{"compound": "Ba7Au(BO3)6", "space_group": "#2", "method": "ML-HSE06", "electronic permittivity": 3.52}
{"compound": "FeAlF5", "space_group": "#71", "method": "ML-r²SCAN+U and HSE06", "electronic permittivity": 2.06}
{"compound": "Mg2Ga4Se7S", "space_group": "Pmm2", "method": "ML-r²SCAN and r²SCAN+rVV10", "electronic permittivity": 5.90}
{"compound": "Sr4CeO6", "space_group": "#167", "method": "ML-HSE06", "electronic permittivity": 3.66}
{"compound": "Ca6TeSe3S2", "space_group": "#12", "method": "ML-r²SCAN and r²SCAN+rVV10", "electronic permittivity": 5.12}
{"compound": "ordered SrSn0.5Si0.5N2", "space_group": "#82", "method": "ML-r²SCAN and r²SCAN+rVV10", "electronic permittivity": 5.20}
{"compound": "Gd3AcO6", "space_group": "#206", "method": "ML-HSE06, on the structure from r²SCAN", "electronic permittivity": 3.71}
{"compound": "Li4ScSbO6", "space_group": "P2", "method": "ML-r2SCAN", "electronic permittivity": 3.47}
{"compound": "RaCaPrErO5", "space_group": "#63", "method": "ML-r2SCAN", "electronic permittivity": 4.00}
{"compound": "MgMnGe2As4", "space_group": "#82", "method": "ML-r2SCAN", "electronic permittivity by r2SCAN": 11.3}
{"compound": "KGaTe2", "space_group": "P321", "method": "ML-r2SCAN", "electronic permittivity": 6.20}
{"compound": "BaMnO2", "space_group": "#14", "method": "ML-r2SCAN", "electronic permittivity": 4.43}
{"compound": "Sr13Cr6Co4O28", "space_group": "C2/c", "method": "ML-r²SCAN+U and HSE06", "electronic permittivity": 4.30}
{"compound": "C4O2N10", "space_group": "P21/c", "method": "ML-r2SCAN", "electronic permittivity by r2SCAN": 2.86}
{"compound": "RbBaScMoO6", "space_group": "F-43m", "method": "ML-r²SCANh", "electronic permittivity": 4.87}
{"compound": "perovskite PrRhO3", "method": "ML-HSE06", "electronic permittivity": 6.77}
{"compound": "Ca3Fe2O6", "space_group": "#139", "method": "ML-r²SCANh", "electronic permittivity": 4.26}
{"compound": "InHfPSe6", "space_group": "#12", "method": "ML-r²SCAN and r²SCAN+rVV10", "electronic permittivity": 8.3}
{"compound": "LiMg6AlO8", "space_group": "#225", "method": "ML-r2SCAN", "electronic permittivity by r2SCAN": 2.95}
{"compound": "Cs5FeO4", "space_group": "P21/c", "method": "ML-r²SCAN+U", "electronic permittivity": 3.55}
{"compound": "Mg3ScN3", "space_group": "#144", "method": "ML-r2SCAN", "electronic permittivity by r2SCAN": 5.82}
{"compound": "C6H4Cl2Ge2NiS", "space_group": "Pmma", "method": "ML-HSE06", "electronic permittivity": 4.26}
{"compound": "Cs3B7O12", "space_group": "R3m", "method": "ML-r2SCAN", "electronic permittivity": 2.43}
{"compound": "Ba4CaTcPdO9", "space_group": "#4", "method": "ML-HSE06", "electronic permittivity": 4.50}
{"compound": "Si2PtO6", "space_group": "Pbcn", "method": "ML-HSE06, on the structure from r²SCAN+U", "electronic permittivity in HSE06": 4.38}
{"compound": "Al2GeTe", "space_group": "I-42d", "method": "ML-r2SCAN", "electronic permittivity": 10.1}
{"compound": "RbNa2TaO4", "space_group": "I-42m", "method": "ML-HSE06", "electronic permittivity": 2.55}
{"compound": "KAgPdSe2", "space_group": "P21/m", "method": "ML-r2SCAN", "electronic permittivity by r2SCAN": 10.1}
{"compound": "CaTiN2", "space_group": "P4/nmm", "method": "ML-r2SCAN", "electronic permittivity": 7.32}
{"compound": "Rb4H2Pb3Se2Br3Cl", "space_group": "#14", "method": "ML-r2SCAN", "electronic permittivity by r2SCAN": 4.49}
{"compound": "Tl2HgCdInSb3O14", "space_group": "#15", "method": "ML-r2SCAN", "electronic permittivity by r2SCAN": 5.27}
{"compound": "K8SrMgI8F4", "space_group": "#161", "method": "ML-r2SCAN", "electronic permittivity": 2.74}